{"formula": "MnInGe", "sg": "P4/nmm", "case": "migration of the manganese vacancy, path: the easiest", "xc": "ML-r²SCAN on a learned potential's paths", "migration barrier [eV]": 1.3}
{"formula": "YVO4", "sg": "I41/amd", "case": "Y migration by the vacancy mechanism, charge: 3, path: the easiest", "xc": "ML-HSE06 on a learned potential's paths", "migration barrier [eV]": 2.4}
{"formula": "Ba2CuO3", "sg": "Immm", "case": "O migration by the vacancy mechanism, charge: -2, path: the easiest", "xc": "ML-HSE06 on a learned potential's paths", "migration barrier [eV]": 1.1}
{"formula": "Sr3Sc2O5S", "sg": "P4/mmm", "case": "migration of the oxygen vacancy, ion charge: -2, path: the easiest", "xc": "ML-r²SCAN on a learned potential's paths", "migration barrier [eV]": 0.6}
{"formula": "Ag5ZnSb", "sg": "P4/mmm", "case": "Ag_i migration, path: the easiest", "xc": "ML-r²SCAN on a learned potential's paths", "migration barrier [eV]": 0.1}
{"formula": "CaPtF6", "sg": "R-3", "case": "migration of the fluorine vacancy, ion charge: -1, path: the easiest", "xc": "ML-r²SCAN on a learned potential's paths", "migration barrier [eV]": 0.7}
{"formula": "MgAl2O4", "sg": "Fd-3m", "case": "migration of the oxygen vacancy, ion charge: -2, path: the easiest", "xc": "ML-r²SCAN on a learned potential's paths", "migration barrier [eV]": 1.1}
{"formula": "BAlN2", "sg": "P3m1", "case": "migration of the aluminum vacancy, ion charge: 3, path: the easiest", "xc": "ML-r²SCAN on a learned potential's paths", "migration barrier [eV]": 2.1}
{"formula": "Nb6In8Ni6N3", "sg": "Pbam", "case": "migration of the nickel vacancy, path: the easiest", "xc": "ML-r²SCAN on a learned potential's paths", "migration barrier [eV]": 1.7}
{"formula": "La2NiPtO6", "sg": "P3m1", "case": "migration of the platinum vacancy, ion charge: 2, path: the easiest", "xc": "ML-HSE06 on a learned potential's paths", "migration barrier [eV]": 2.8}
{"formula": "Ga3BP4", "sg": "I-42m", "case": "B migration by the interstitial mechanism, charge: 3, path: the easiest", "xc": "ML-r²SCAN on a learned potential's paths", "migration barrier [eV]": 1.2}
{"formula": "Ca6Zr7Tc(BO3)14", "sg": "P1", "case": "Ca migration by the vacancy mechanism, charge: 1, path: the easiest", "xc": "ML-HSE06 on a learned potential's paths", "migration barrier [eV]": 2.2}